These calculated values have been blurred a little, so none is exact

crystal	symmetry	case	method	remark	result
β-Si3N4	-	first-neighbour pair formed by C occupying one N site and the Si_N substitutional defect	approximate HSE06	the host may rearrange around C_N–Si_N(+2)	energy lowering upon pairing, C_N(+1) + Si_N(+1) → C_N–Si_N(+2) 0.95 eV
sinoite (Si2N2O)	-	substitutional N on the O site adjacent to N on the O sublattice	approximate HSE06	-	neutral binding energy 0.58 eV
diamond	-	As on C's site next to interstitial C	approximate HSE06	-	pair binding energy (As_C(0) + C_i(-1) → As_C–C_i(-1)) 5.13 eV
o-HfO2	Pca21	Si_Hf-Si_Hf pair	approximate HSE06	-	energy gain upon Si_Hf(-1) + Si_Hf(-1) → Si_Hf–Si_Hf(-2) 1.99 eV
GaN	-	Sn atom at an interstitial site in the +4 charge state, wurtzite	approximate r2SCAN	In r2SCAN a form with the displaced host atom further from the guest, or the host further rearranged, lies up to 0.5 eV below the lowest compact form	long-range migration barrier (within the (0 0 1) plane) 1.89 eV
ZrO2	-	Ga interstitial, q = +3, monoclinic	approximate r2SCAN	-	migration energy (within the (1 0 0) plane) 2.16 eV
monoclinic Ga2O3	-	C on O's site	approximate HSE06	C_O(+5) may not be converged	transition level above valence band (+5/+4) 0.04 eV
diamond cubic Si	Fd-3m	Mn atom at an interstitial site beside Au in place of one Si atom	approximate HSE06	-	binding energy for Au_Si(-1) + Mn_i(0) → Au_Si–Mn_i(-1) 1.84 eV